Estimates for ideal, clean interfaces

* Co (111) (Fm-3m) deposited on SrIn₂P₂ (0001) (P6₃/mmc): ML-predicted r2SCAN+rVV10 (remark: this method failed a lab check: work of separation) interface separation energy 2.17 J/m2
* Au (110) (Fm-3m) deposited on MnGa (001) (P4/mmm): ML-predicted r2SCAN+rVV10 interface separation energy 3.55 J/m2
* P3121 BeF2(10-10) on I41/a BaAu2O4(110): ML-predicted r2SCAN+rVV10 interface separation energy 1.11 J/m2
* Bi (0001) (R-3m) deposited on NaHoS₂ (0001) (R-3m): ML-predicted r2SCAN+rVV10 (remark: this method failed a lab check: work of separation) interface separation energy 0.27 J/m2
* MoP₂ (010) (Cmc2₁) deposited on GeTe (11-20) (R3m): ML-predicted r2SCAN+rVV10 (remark: this method failed a lab check: work of separation) interface separation energy 0.67 J/m2
* LaMg₂ (111) (Fd-3m) deposited on MoO₂ (10-1) (P2₁/c): ML-predicted r2SCAN+rVV10 interface separation energy 3.25 J/m2
* NbB₂ (0001) (P6/mmm) deposited on PrH₂ (111) (Fm-3m): ML-predicted r2SCAN+rVV10 interface separation energy 2.92 J/m2
* LiF (100) (Fm-3m) deposited on InGaAs₂ (112) (P-4m2) [zincblende (110)]: ML-predicted r2SCAN+rVV10 interface separation energy 0.22 J/m2
* HfC (110)–Ni (111) interface: ML-predicted r2SCAN+rVV10 (remark: this method has passed no lab check, and failed one on pairs that react) work of interfacial separation per unit area 4.6 J/m2
* Cs (110) (Im-3m) deposited on NiSi₃P₄ (102) (I-42m): ML-predicted r2SCAN+rVV10 (remark: this method failed a lab check: work of separation) interface separation energy 1.03 J/m2
* K₂Te (111) (Fm-3m) deposited on Ba₂MgWO₆ (111) (Fm-3m): ML-predicted r2SCAN+rVV10 interface separation energy 0.89 J/m2
* P4/mmm PdHg(101) on Fm-3m HfC(100): ML-predicted r2SCAN+rVV10 interface separation energy 1.7 J/m2
* Mo₂N (001) (I4₁/amd) deposited on LaPd₃ (110) (Pm-3m): ML-predicted r2SCAN+rVV10 interface separation energy 2.98 J/m2
* CoSi (100) (P2₁3) deposited on YRh₂ (111) (Fd-3m): ML-predicted r2SCAN+rVV10 interface separation energy 3.35 J/m2
* MoO₂ (10-1) (P2₁/c) deposited on ZnTe (110) (F-43m): ML-predicted r2SCAN+rVV10 (remark: this method failed a lab check: work of separation) interface separation energy 0.32 J/m2
* Y₂C (0001) (R-3m) deposited on NbPd₃ (112) (I4/mmm): ML-predicted r2SCAN+rVV10 interface separation energy 3.19 J/m2
* HfMo₂ (100) (Fd-3m) deposited on NbAs (001) (I4₁md): ML-predicted r2SCAN+rVV10 interface separation energy 4.74 J/m2
* Re (10-10) (P6₃/mmc) deposited on PrH₂ (110) (Fm-3m): ML-predicted r2SCAN+rVV10 interface separation energy 2.73 J/m2
* P-6m2 WN(10-10) on Immm Ti3B4(001): ML-predicted r2SCAN+rVV10 interface separation energy 3.32 J/m2
* FeB (110) (Pnma) deposited on Ti₈C₅ (01-12) (R-3m): ML-predicted r2SCAN+rVV10 interface separation energy 3.48 J/m2
* Ta₂N (11-2-1) (P-31m) deposited on Hf₃Si₂ (100) (P4/mbm): ML-predicted r2SCAN+rVV10 interface separation energy 3.53 J/m2
* NbGa₃ (112) (I4/mmm) deposited on MgSc₂S₄ (100) (Fd-3m): ML-predicted r2SCAN+rVV10 (remark: this method failed a lab check: work of separation) interface separation energy 1.24 J/m2
* NbRu (101) (P4/mmm) deposited on TaN (11-20) (P-6m2): ML-predicted r2SCAN+rVV10 interface separation energy 4.23 J/m2
* TiB₂ (10-11) (P6/mmm) deposited on CuGaSe₂ (101) (I-42d): ML-predicted r2SCAN+rVV10 (remark: this method failed a lab check: work of separation) interface separation energy 1.66 J/m2